formula; space group; theory; bulk resistivity at room temperature [micro-ohm cm]
YNb3AgGe7; I-4; ML-r2SCAN; 86
CaTi3Zn4Fe15; Cm; ML-r2SCAN; 44.1